Machine-learning estimates for known or invented materials (not simulated directly):

ML-r2SCAN+rVV10 shifted to the HSE06 gap gives Sr2SnI3 in P-3m1 a real part of the refractive index for E ∥ c at 589 nm of 2.46.

ML-r2SCAN shifted to the HSE06 gap predicts that monoclinic BiDyO4 in P2/c has a real part of the refractive index for E ∥ c at 589 nm of 2.53.

ML-r2SCAN shifted to the HSE06 gap predicts that monoclinic ordered K0.5Na0.5I0.5Br0.5O3 in Pm has a real part of the refractive index for E ∥ c at 589 nm of 1.75.

ML-r2SCAN shifted to the HSE06 gap predicts that KPa(PO4)2 in P-3m1 has a real part of the refractive index for E ∥ c at 589 nm of 1.69.

ML-r2SCAN+rVV10 shifted to the HSE06 gap predicts that orthorhombic CuErSSrTe2 in Cmcm has a real part of the refractive index for E ∥ c at 589 nm of 3.13.

ML-r2SCAN shifted to the HSE06 gap predicts that tetragonal AcO4V in P4/nbm has a real part of the refractive index for E ∥ c at 589 nm of 2.16.

ML-r2SCAN+U+rVV10 shifted to the HSE06 gap predicts that tetragonal Cl4CoInRb in I-4 has a real part of the refractive index for E ∥ c at 589 nm of 1.80.

ML-r2SCAN shifted to the HSE06 gap predicts that orthorhombic Cl2KO6Tl in Pnma has a real part of the refractive index for E ∥ c at 589 nm of 1.70.

ML-r2SCAN+U shifted to the HSE06 gap gives rhombohedral NiO6SnSr3 in R-3c a real part of the refractive index for E ∥ c at 589 nm of 2.00.

ML-r2SCAN+rVV10 shifted to the HSE06 gap predicts that orthorhombic AgInSSe in I212121 has a real part of the refractive index for E ∥ c at 589 nm of 2.82.

ML-r2SCAN shifted to the HSE06 gap predicts that rhombohedral AcMg2O6Sb in R3 has a real part of the refractive index for E ∥ c at 589 nm of 1.89.

ML-r2SCAN+rVV10 shifted to the HSE06 gap predicts that tetragonal Cd2GeS4 in I-42m has a real part of the refractive index for E ∥ c at 589 nm of 2.39.

ML-r2SCAN+rVV10 shifted to the HSE06 gap gives monoclinic RbS6SbSe6W3 in P2 a real part of the refractive index for E ∥ c at 589 nm of 3.22.

ML-r2SCAN shifted to the HSE06 gap predicts that orthorhombic AlF5Mg in C222 has a real part of the refractive index for E ∥ c at 589 nm of 1.37.

ML-r2SCAN shifted to the HSE06 gap predicts that orthorhombic PdPt2S6Sn in Cmmm has a real part of the refractive index for E ∥ c at 589 nm of 4.38.

ML-r2SCAN shifted to the HSE06 gap + spin-orbit coupling gives La4In4Bi4Te3Se in R3m a real part of the refractive index for E ∥ c at 589 nm of 4.22.